Machine-learning estimates, not calculations

| Formula | Symmetry | System | Method | Result |
|---|---|---|---|---|
| wurtzite GaN | - | Cu<sub>i</sub>-Al<sub>Ga</sub> complex | estimated HSE06 | pairing energy (p-type limit, E<sub>F</sub> = E<sub>v</sub>, energy released on pairing) 0.02 eV |
| monoclinic ZrO<sub>2</sub> | - | Ge<sub>Zr</sub>-Ba<sub>Zr</sub> complex | surrogate HSE06 | pairing energy ((Ba<sub>Zr</sub>–Ge<sub>Zr</sub>)<sup>1+</sup> formed from Ba<sub>Zr</sub><sup>1+</sup> + Ge<sub>Zr</sub><sup>0</sup>, energy released on pairing) 1.41 eV |
| diamond-cubic Ge | - | Mn<sub>i</sub>-Co<sub>Ge</sub> complex | ML-predicted HSE06 | pairing energy ((Co<sub>Ge</sub>–Mn<sub>i</sub>)<sup>1+</sup> formed from Co<sub>Ge</sub><sup>0</sup> + Mn<sub>i</sub><sup>1+</sup>, energy released on pairing) 1 eV |
| monoclinic ordered Hf<sub>0.5</sub>Zr<sub>0.5</sub>O<sub>2</sub> | Pc | Sc<sub>Hf</sub>-Ga<sub>Zr</sub> complex, alloy with ordered site occupancy | estimated HSE06 | pairing energy ((Ga<sub>Zr</sub>–Sc<sub>Hf</sub>)<sup>2-</sup> formed from Ga<sub>Zr</sub><sup>1-</sup> + Sc<sub>Hf</sub><sup>1-</sup>, energy released on pairing) -0.07 eV |
| wurtzite BeO | P6<sub>3</sub>mc | Co<sub>i</sub>-Sb<sub>Be</sub> complex | estimated HSE06 | pairing energy (neutral defects, energy released on pairing) 3.03 eV |
| ferroelectric orthorhombic HfO<sub>2</sub> | - | Cu<sub>i</sub>-Ta<sub>Hf</sub> complex | ML-estimated HSE06 | pairing energy ((Ta<sub>Hf</sub>–Cu<sub>i</sub>)<sup>3-</sup> formed from Ta<sub>Hf</sub><sup>2-</sup> + Cu<sub>i</sub><sup>1-</sup>, energy released on pairing) 0.93 eV |
| diamond cubic Si | - | complex of vanadium in an interstitial position and Cr in an interstitial position | ML-estimated HSE06 | pairing energy (neutral defects, energy released on pairing) 1.11 eV |
| α-Al<sub>2</sub>O<sub>3</sub> | R-3c | Mn<sub>Al</sub>-C<sub>Al</sub> complex | ML-predicted HSE06 | pairing energy ((C<sub>Al</sub>–Mn<sub>Al</sub>)<sup>5-</sup> formed from C<sub>Al</sub><sup>3-</sup> + Mn<sub>Al</sub><sup>2-</sup>, energy released on pairing) 0.85 eV |
| C-type Y<sub>2</sub>O<sub>3</sub> | - | Ti<sub>Y</sub>-Si<sub>Y</sub> complex | ML-predicted HSE06 | pairing energy ((Si<sub>Y</sub>–Ti<sub>Y</sub>)<sup>1+</sup> formed from Si<sub>Y</sub><sup>1+</sup> + Ti<sub>Y</sub><sup>0</sup>, energy released on pairing) 0.53 eV |
| 3C-SiC | - | S<sub>C</sub>-S<sub>C</sub> complex | ML-estimated HSE06 | pairing energy (neutral defects, energy released on pairing) -0.88 eV |
| C | Fd-3m | N on C's site next to O on C's site | ML-estimated HSE06 | pairing energy ((N<sub>C</sub>–O<sub>C</sub>)<sup>0</sup> formed from N<sub>C</sub><sup>0</sup> + O<sub>C</sub><sup>0</sup>, energy released on pairing) 3.74 eV |
| A-type La<sub>2</sub>O<sub>3</sub> | - | Lu<sub>La</sub>-Li<sub>La</sub> complex | ML-estimated HSE06 | pairing energy ((Li<sub>La</sub>–Lu<sub>La</sub>)<sup>1+</sup> formed from Li<sub>La</sub><sup>1+</sup> + Lu<sub>La</sub><sup>0</sup>, energy released on pairing) 0.42 eV |
| bixbyite In2O3 | Ia-3 | Al on In's site next to Ca on In's site | ML-predicted HSE06 | pairing energy (E<sub>F</sub> = E<sub>v</sub> + E<sub>g</sub>/2, energy released on pairing) 0.06 eV |
| beta-Ga<sub>2</sub>O<sub>3</sub> | - | N<sub>i</sub>-Cu<sub>i</sub> complex | estimated HSE06 | pairing energy ((Cu<sub>i</sub>–N<sub>i</sub>)<sup>3+</sup> formed from Cu<sub>i</sub><sup>2+</sup> + N<sub>i</sub><sup>1+</sup>, energy released on pairing) -0.49 eV |